Estimates for ideal, clean interfaces

* rhombohedral GeSb$_{2}$Te$_{4}$(0001)/cubic CeO$_{2}$(110) interface: surrogate r2SCAN+rVV10 ideal work of separation 0.4 J/m2
* cubic BeS(110)/sulvanite-type Cu$_{3}$TaTe$_{4}$(110) interface: surrogate r2SCAN+rVV10 ideal work of separation 0.48 J/m2
* tetragonal HfSiS(001)/pyroxene-type BiGaO$_{3}$(100) interface: surrogate r2SCAN+rVV10 (remark: this method failed a lab check: work of separation) ideal work of separation 0.83 J/m2
* tetragonal WSi$_{2}$(001)/cubic TaN(100) interface: surrogate r2SCAN+rVV10 ideal work of separation 3.36 J/m2
* orthorhombic CoB(001)/fcc Cu(111) interface: surrogate r2SCAN+rVV10 ideal work of separation 3.51 J/m2
* tetragonal CuAu(001)/hexagonal LaZn$_{5}$(10$\bar{1}$0) interface: surrogate r2SCAN+rVV10 ideal work of separation 3.16 J/m2
* R-3m RbLaS2(0001) on Pmn21 Ag3AsS4(010): surrogate r2SCAN+rVV10 ideal work of separation 0.26 J/m2
* La(001) on Ga2O3(100) (β-gallia structure): surrogate r2SCAN+rVV10 (remark: this method failed a lab check: a work of adhesion's change between two substrates) ideal work of separation 1.61 J/m2
* I41/amd YSi2(103) on I4/mmm MoSi2(001): surrogate r2SCAN+rVV10 ideal work of separation 2.12 J/m2
* olivine-type BeAl$_{2}$O$_{4}$(100)–TiAl(101) interface: surrogate r2SCAN+rVV10 (remark: this method failed a lab check: a work of adhesion's change between two substrates) ideal work of separation 1.86 J/m2
* trigonal HfTe$_{2}$(0001)/hexagonal Nb$_{3}$Se$_{4}$(11$\bar{2}$0) interface: surrogate r2SCAN+rVV10 ideal work of separation 0.26 J/m2
* lithiophosphate-type Li$_{3}$PO$_{4}$(110)–Li(110) interface: surrogate r2SCAN+rVV10 (remark: this method failed a lab check: a work of adhesion's change between two substrates) ideal work of separation 0.72 J/m2
* cubic YPd$_{3}$(100)/rhombohedral perovskite LaCuO$_{3}$(01$\bar{1}$2) interface: surrogate r2SCAN+rVV10 ideal work of separation 4.75 J/m2
* P4/mmm SrNb4O6(001) on Fm-3m ZrC(100): surrogate r2SCAN+rVV10 ideal work of separation 1.19 J/m2
* cubic Laves phase LuIr$_{2}$(100)/tetragonal BiOBr(001) interface: surrogate r2SCAN+rVV10 (remark: this method failed a lab check: work of separation) ideal work of separation 0.75 J/m2
* cubic TiIr$_{3}$(100)/hexagonal Ru(10$\bar{1}$1) interface: surrogate r2SCAN+rVV10 ideal work of separation 5.7 J/m2
* hexagonal Nb$_{3}$Se$_{4}$(10$\bar{1}$0)/tetragonal NbAs(101) interface: surrogate r2SCAN+rVV10 ideal work of separation 1.41 J/m2
* Fm-3m Al(111) on R-3 ZnPdF6(01-12): surrogate r2SCAN+rVV10 (remark: this method failed a lab check: work of separation) ideal work of separation 4.37 J/m2
* P63/mmc Re(10-10) on Cmcm BaPd(010): surrogate r2SCAN+rVV10 ideal work of separation 2.16 J/m2
* P-6m2 LiPd(0001) on P63/mmc BaAgSb(11-20): surrogate r2SCAN+rVV10 (remark: this method failed a lab check: work of separation) ideal work of separation 1.72 J/m2
* CsCl-type HoMg(110)/orthorhombic Ir$_{2}$Si(010) interface: surrogate r2SCAN+rVV10 ideal work of separation 3.92 J/m2
* orthorhombic Cu$_{2}$GeTe$_{3}$(121)/orthorhombic perovskite YScO$_{3}$(110) interface: surrogate r2SCAN+rVV10 (remark: this method failed a lab check: work of separation) ideal work of separation 0.86 J/m2
* rhombohedral Ni$_{3}$C(10$\bar{1}$4)/monoclinic HfSe$_{3}$(001) interface: surrogate r2SCAN+rVV10 (remark: this method failed a lab check: work of separation) ideal work of separation 1.85 J/m2
* P6/mmm BaAg5(10-10) on P4/mmm TaRu(101): surrogate r2SCAN+rVV10 ideal work of separation 2.68 J/m2
* B1 ThSe(100)/tetragonal ZnF$_{2}$(101) interface: surrogate r2SCAN+rVV10 (remark: this method failed a lab check: work of separation) ideal work of separation 1.18 J/m2
* TiO$_{2}$(001) (brookite type)–CoAl(110) interface: surrogate r2SCAN+rVV10 (remark: this method failed a lab check: a work of adhesion's change between two substrates) ideal work of separation 1.48 J/m2
* P21/c ZrO2(110) on C2/m BiSe2(10-1): surrogate r2SCAN+rVV10 ideal work of separation 0.68 J/m2
* Cmcm LaRh(111) on P-3m1 MgAl2C2(0001): surrogate r2SCAN+rVV10 (remark: this method failed a lab check: work of separation) ideal work of separation 1.61 J/m2
* body-centered cubic Ta(110)/orthorhombic Ni$_{3}$B(001) interface: surrogate r2SCAN+rVV10 ideal work of separation 4.99 J/m2
* cubic ScNiSb(110)/tetragonal CuInSe$_{2}$(101) interface: surrogate r2SCAN+rVV10 ideal work of separation 1.31 J/m2
* face-centered cubic Pb(110)/antifluorite Ir$_{2}$P(100) interface: surrogate r2SCAN+rVV10 ideal work of separation 2.98 J/m2
* rhombohedral Pt$_{3}$Te$_{4}$(0001)/rhombohedral KHoS$_{2}$(0001) interface: surrogate r2SCAN+rVV10 (remark: this method failed a lab check: work of separation) ideal work of separation 0.32 J/m2